Machine-learning estimates, not calculations

[ML-predicted r2SCAN+rVV10] L12 VIr3(100) on top of scheelite CaWO4(101) (remark: this method failed a lab check: work of separation): work of separation = 1.13 J/m²
[ML-predicted r2SCAN+rVV10] Pm-3m LuMg(100) on P63/mmc Ti(0001): work of separation = 3.14 J/m²
[ML-predicted r2SCAN+rVV10] tetragonal CuGaTe2(110) on top of antifluorite K2S(110): work of separation = 0.49 J/m²
[ML-predicted r2SCAN+rVV10] α-Ti3AlC2(0001) on top of cubic TiC(100): work of separation = 4.03 J/m²
[ML-predicted r2SCAN+rVV10] tetragonal Nb5Se4(110) on top of cubic ScSe(100): work of separation = 0.72 J/m²
[ML-predicted r2SCAN+rVV10] NiAl(110) on a V2O5(001) substrate (remark: this method failed a lab check: a work of adhesion's change between two substrates): work of separation = 1.36 J/m²
[ML-predicted r2SCAN+rVV10] tetragonal InPS4(100) on top of orthorhombic PtF4(010): work of separation = 1.13 J/m²
[ML-predicted r2SCAN+rVV10] cubic SrPd2(100) on top of bcc Na(100): work of separation = 1.2 J/m²
[ML-predicted r2SCAN+rVV10] hexagonal Nb3Se4(10-10) on top of tetragonal TiH2(101): work of separation = 1.27 J/m²
[ML-predicted r2SCAN+rVV10] orthorhombic Si2N2O(100) on top of orthorhombic NdGaO3(110): work of separation = 2.55 J/m²
[ML-predicted r2SCAN+rVV10] orthorhombic Si2N2O(100) on top of tetragonal ScPO4(110): work of separation = 1.93 J/m²
[ML-predicted r2SCAN+rVV10] cubic CdSe(110) on top of cubic ScNiSb(110): work of separation = 1.66 J/m²
[ML-predicted r2SCAN+rVV10] CsCl-type YbIn(100) on top of CrB-type NiB(010): work of separation = 2.52 J/m²
[ML-predicted r2SCAN+rVV10] hexagonal ZrB2(0001) on top of cubic ZrRu(110): work of separation = 5.03 J/m²
[ML-predicted r2SCAN+rVV10] tetragonal FePt(001) on top of sulvanite-type Cu3VSe4(110) (remark: this method failed a lab check: work of separation): work of separation = 2.32 J/m²
[ML-predicted r2SCAN+rVV10] cubic SrHg(110) on top of cubic ScAl3(111): work of separation = 1.59 J/m²